Predictions of a model fitted to DFT for known or invented materials (not calculations)

[ML-r2SCAN meta-GGA] HfNiAu2 (P4mm, tetragonal): C33 = 227 GPa
[ML-r2SCAN meta-GGA] HoNbB4 (P6/mmm, hexagonal): C33 = 417 GPa
[ML-r2SCAN meta-GGA] ZnAl8 (I4/mmm, tetragonal): C33 = 149 GPa
[ML-r2SCAN meta-GGA] Mg2Cu2Ge3 (C2/m, monoclinic): C33 = 122 GPa
[ML-r2SCAN meta-GGA] RhScNi2Zn (P-3m1, trigonal): C33 = 272 GPa
[ML-r2SCAN meta-GGA] TiTaNb4Sn2 (I4/mmm, tetragonal): C33 = 232 GPa
[ML-r2SCAN meta-GGA] V6Mo5Mn (Immm, orthorhombic): C33 = 334 GPa
[ML-r2SCAN meta-GGA] LaMn3Ir2 (Cmmm): C33 = 214 GPa
[ML-r2SCAN meta-GGA] Ba3P14 (P21/c, monoclinic): C33 = 45 GPa
[ML-r2SCAN meta-GGA] Al5Rh2 (P63/mmc, hexagonal): C33 = 257 GPa
[ML-r2SCAN meta-GGA] SrZnAl (C2/m, monoclinic): C33 = 68 GPa
[ML-r2SCAN+rVV10 and r2SCAN] CaAl2Te4 (Cccm, orthorhombic): C33 = 49 GPa
[ML-r2SCAN+rVV10] YPuBr5 (P21/m, monoclinic): C33 = 41 GPa
[ML-r2SCAN meta-GGA] TaAl4 (Pnma, orthorhombic): C33 = 225 GPa
[ML-r2SCAN meta-GGA] YMg3Au8 (R3m, rhombohedral): C33 = 162 GPa
[ML-r2SCAN meta-GGA] Th2Be6Si3Ni4 (Amm2, orthorhombic): C33 = 247 GPa